TiPbSr2O6(211) surface in Fm-3m, cubic
functional: ML-DFT-r2SCAN
ionization energy: 5.87 eV

Ni4MgO8(0001) surface in R-3m, rhombohedral
functional: ML-DFT-r2SCAN
ionization energy: 4.01 eV

strontium peroxide(321) surface in I4/mcm, tetragonal
functional: ML-r2SCAN+rVV10
ionization energy: 3.83 eV

Ag2CuLu2LiSe5(130) surface in Cmcm, orthorhombic
functional: ML-DFT-r2SCAN
ionization energy: 4.89 eV

W2BiSc2KO12(021) surface in C222, orthorhombic
functional: ML-DFT-r2SCAN
ionization energy: 6.47 eV

Ca2CuF6 in P-42m, (101) surface
functional: ML-DFT-r2SCAN
ionization energy: 6.57 eV

magnesium sulfite(001) surface in Pnma, orthorhombic
functional: ML-DFT-r2SCAN
ionization energy: 6.75 eV

Pd2CdS4(10-2) surface in P21/m, monoclinic
functional: ML-DFT-r2SCAN
ionization energy: 5.40 eV

MoPdLi4O6(10-1) surface in C2, monoclinic
functional: ML-r2SCAN+rVV10
ionization energy: 4.83 eV

C9H5ClN2OS in P-1, (1-11) surface
functional: ML-DFT-r2SCAN
ionization energy: 5.73 eV

SrB4Se7(010) surface in Pmn21, orthorhombic
functional: ML-DFT-r2SCAN
ionization energy: 4.94 eV

Ge2Se(010) surface in Cmcm, orthorhombic
functional: ML-r2SCAN+rVV10
ionization energy: 4.83 eV